A fitted model's guesses (not first-principles results).

When HfCoC2 (space group Amm2) is calculated with ML-r²SCAN, the room-temperature resistivity is 58 μΩ·cm.

We ran ML-r²SCAN on Ni3PdZn4 (space group P-6c2) and found that its room-temperature resistivity is 6.0 μΩ·cm.

When Ta2CuSi4 (space group Cmcm) is calculated with ML-r²SCAN, the room-temperature resistivity is 34.0 μΩ·cm.

When TiMn6Al8V4Rh3 (space group P1) is calculated with ML-GGA-PBEsol, the room-temperature resistivity is 93 μΩ·cm.

We ran ML-GGA-PBEsol on lithium monoarsenide (LiAs) (space group R-3m) and found that its room-temperature resistivity is 55 μΩ·cm.

When La2SiAl5 (space group Amm2) is calculated with ML-GGA-PBEsol, the room-temperature resistivity is 36.9 μΩ·cm.

When NiGaO3 (space group Pnma) is calculated with ML-GGA-PBEsol, the room-temperature resistivity is 47 μΩ·cm.

When MgZnMo3W2N7 (space group Pm) is calculated with ML-r²SCAN, the room-temperature resistivity is 41.8 μΩ·cm.